Task: estimate the ML-DFT (r2SCAN) result for YV3O9 (C222).
Answer: electronic polarisability 22.4 Å³ per formula unit

Q: What does ML-hybrid DFT (HSE06) give for BaCaMn2O6 (P63/mmc)?
A: The electronic polarisability is 16.9 Å³ per formula unit.

Q: What does ML-hybrid DFT (HSE06) give for NaBa3AsO6 (R-3c)?
A: The electronic polarisability is 18.8 Å³ per formula unit.

Q: What does ML-hybrid DFT (HSE06) give for GeSe (Fm-3m)?
A: The electronic polarisability is 10.5 Å³ per formula unit.

Task: estimate the ML-hybrid DFT (HSE06) result for Sr5B4O10F2 (C2/c).
Answer: electronic polarisability 23.5 Å³ per formula unit

Task: estimate the ML-hybrid DFT (HSE06) result for Be6C2O3 (R-3c).
Answer: electronic polarisability 9.7 Å³ per formula unit

Task: estimate the ML-r2SCAN and r2SCAN+rVV10 result for Na4ZnP2 (R-3m).
Answer: electronic polarisability 22.8 Å³ per formula unit

Q: What does ML-DFT (r2SCAN) give for TlO (Immm)?
A: The electronic polarisability is 6.00 Å³ per formula unit.

Task: estimate the ML-r2SCAN+U and HSE06 result for BaAg2TeO4 (C2/c).
Answer: electronic polarisability 18.6 Å³ per formula unit

Q: What does ML-r2SCAN and r2SCAN+rVV10 give for Sm3Ga3Sb4 (I-43d)?
A: The electronic polarisability is 50.9 Å³ per formula unit.

Q: What does ML-DFT (r2SCAN) give for Sr6Nb2O11 (P1)?
A: The electronic polarisability is 33.4 Å³ per formula unit.

Task: estimate the ML-DFT (r2SCAN) result for NGaMgS4 (I-4).
Answer: electronic polarisability 20.7 Å³ per formula unit

Q: What does ML-hybrid DFT (HSE06) give for GeMnF4 (Pnc2)?
A: The electronic polarisability is 7.2 Å³ per formula unit.

Task: estimate the ML-r2SCAN and r2SCAN+rVV10 result for Sr6Al2In4Se15 (C2).
Answer: electronic polarisability 85 Å³ per formula unit

Q: What does ML-hybrid DFT (HSE06) give for K2CuAs2O7 (P-421m)?
A: The electronic polarisability is 16.2 Å³ per formula unit.

Task: estimate the ML-r2SCAN+U and HSE06 result for Sr2Co6NiAs6O24 (R-3).
Answer: electronic polarisability 47.3 Å³ per formula unit

Task: estimate the ML-DFT (r2SCAN) result for CaInON (Pmc21).
Answer: electronic polarisability 8.5 Å³ per formula unit

Q: What does ML-DFT (r2SCAN) give for Zn4SmO(BO3)3 (Cm)?
A: The electronic polarisability is 20.7 Å³ per formula unit.

Q: What does ML-DFT (r2SCAN) give for CsNbWO6 (P-421m)?
A: The electronic polarisability is 17.6 Å³ per formula unit.

Q: What does ML-hybrid DFT (HSE06) give for Ba2RaPu2ThBi6O18 (P1)?
A: The electronic polarisability is 59.3 Å³ per formula unit.

Task: estimate the ML-hybrid DFT (HSE06) result for Hg2PNO4 (Imm2).
Answer: electronic polarisability 14.1 Å³ per formula unit

Task: estimate the ML-r2SCAN and r2SCAN+rVV10 result for In2SiF6 (Fmmm).
Answer: electronic polarisability 15.0 Å³ per formula unit

Task: estimate the ML-DFT (r2SCAN) result for K2ZrSi2O7 (C2/c).
Answer: electronic polarisability 15.3 Å³ per formula unit

Task: estimate the ML-hybrid DFT (HSE06) result for CaNa2RuF8 (P2/m).
Answer: electronic polarisability 11.0 Å³ per formula unit